Learned estimates of DFT results for possibly hypothetical materials (not calculations).

| Compound | Space group | Method | Hole eff. mass [m_0] |
|---|---|---|---|
| Y₅O₇F₂ | P1̄, No. 2 | ML-DFT-r2SCAN | 4 |
| Ba₂InGaO₅ | Imma, No. 74 | ML-r²SCAN+rVV10 | 0.8 |
| Zn₃(OH)₂F₄ | Pnnm, No. 58 | ML-DFT-r2SCAN | 3 |
| Cs2Li2PuS4 | C2/m | ML-r²SCAN+rVV10 | 2.3 |
| MgGaAlO₄ | Imma, No. 74 | ML-DFT-r2SCAN | 2.1 |
| Cs₂ThBr₅Cl | I4mm, No. 107 | ML-r²SCAN+rVV10 | 1.8 |
| Tl₂AcNp₃O₁₂ | R3̄m, No. 166 | ML-DFT-r2SCAN | 6 |
| Au₂(O₂)F₆ | P2₁, No. 4 | ML-r²SCAN+rVV10 | 5 |
| KZn₂H₅ | Pnma, No. 62 | ML-DFT-r2SCAN | 1.8 |
| Ge18H30O2 | P-1 | ML-r²SCAN+rVV10 | 1.9 |
| MgTiIrAl | Ccce, No. 68 | ML-DFT-r2SCAN | 0.8 |
| Co₂Mn₃P₆TeO₂₄ | P1, No. 1 | ML-r²SCAN+U | 8 |